Properties predicted by machine learning (not first-principles results):

According to ML-DFT-r2SCAN, V solute in Al at 600 K has a free energy of segregation to grain boundaries of -0.22 eV.
At the ML-r2SCAN+rVV10 level, amorphous La84Te16 oxide (remark: a learned potential made the glass) shows a formation energy of -3.25 eV/atom.
At the ML-evGW0 level, CuInAlSe$_4$ (I$\bar{4}$, tetragonal) shows a predicted band gap of 0.52 eV.
According to ML-DFT-r2SCAN, crystalline HfRuN$_2$ on a-ZrO$_2$, with 2 O/nm² at the interface (remark: a learned potential made the glass; this method failed a lab check) has an effective work function of 4.12 eV.